Surrogate-model predictions

{"compound": "Al2O3", "space_group": "C2/m", "system": "Nb_Al-V_Al pair, q = -1, θ-phase", "method": "estimated r2SCAN", "migration energy [eV]": 2.78}
{"compound": "HfO2", "space_group": "P21/c", "system": "Fe interstitial, q = +2, monoclinic", "method": "surrogate r2SCAN", "diffusion barrier [eV]": 3.33}
{"compound": "ZnSe", "space_group": "F-43m", "system": "S migration by the vacancy mechanism, zinc-blende, on Se's site, paired with a vacancy of Se, charge +2", "method": "ML-predicted HSE06", "activation energy for migration [eV]": 1.57}
{"compound": "SiC", "system": "Cr_i [+3], 4H", "method": "estimated r2SCAN", "energy barrier for diffusion (excluding formation) [eV]": 3}
{"compound": "rutile TiO2", "system": "interstitial Fe atoms, q = +3", "method": "ML-r2SCAN", "rate-limiting migration barrier [eV]": 1.05}
{"compound": "BAs", "system": "La(i) in charge state +3, zinc-blende", "method": "ML-estimated HSE06", "hopping barrier for long-range diffusion [eV]": 2.57}